Properties predicted by machine learning for materials that may not exist (not simulated directly).

Calculations on intermetallic YNi₂InGa (P4/nmm, no. 129) with ML-r2SCAN yield a v_F,rms of 4.6 ×10⁵ m/s.